Learned estimates of DFT results for materials that may not exist (not first-principles results).

| Formula | Symmetry | System | Functional | Remark | Result |
|---|---|---|---|---|---|
| Sb8Te8SeS3 | No. 114 | - | ML-rev-vdW-DF2 | - | estimated electronic band gap 0.2 eV |
| Pr2Co2SiC | Immm | (001) surface | ML-RPBE | - | E_ads(O) from RPBE -1.6 eV |
| GaSe (0001) (P6_3/mmc)/cubic Ba2MgWO6 (110) junction | - | - | ML-r2SCAN+rVV10 with HSE06 band edges | - | hole barrier from GaSe into Ba2MgWO6 1.7 eV |
| bct In | - | isolated S solute atom | ML-DFT-r2SCAN | - | solution energy referenced to the solute's elemental chemical potential 0.1 eV |
| V4InAlN2 | No. 187 | - | ML-DFT-r2SCAN | - | shear elastic modulus 108 GPa |
| a-Ga34.8Hf4.3O60.9 | - | - | ML-r2SCAN+rVV10 | a learned potential made the glass | Young modulus 121 GPa |
| LiIn3AlGeSb3 | Cm | - | ML-DFT-r2SCAN | - | formation enthalpy -0.2 eV atom⁻¹ |
| a-Si17Ti10Al7.6O65.4 | - | - | ML-DFT-r2SCAN | a learned potential made the glass | estimated electronic gap counting tail states 3.1 eV |
| TlZnCu3B4S9 | No. 15 | - | ML-HSEsol | - | estimated electronic band gap 2.9 eV |
| Pt (001) coating on SrVO3 (110) (cubic perovskite structure) | - | - | ML-r2SCAN+rVV10 | this method failed a lab check | work of separation (WoS) 1.4 J/m^2 |
| La5Cu2 | No. 15 | - | ML-DFT-r2SCAN | - | electron-phonon resistivity at 300 K 278 μΩ-cm |
| GaAl3As4 | No. 215 | Al_i diffusion, ion charge: 3, path: the easiest | ML-HSE06 on a learned potential's paths | - | migration barrier Em 1.2 eV |